A fitted model's guesses for materials that may not exist

Calculations on NaTbSi2O6 [P-1] with ML-r²SCAN+rVV10 yield an average phonon wavenumber of 451 cm-1.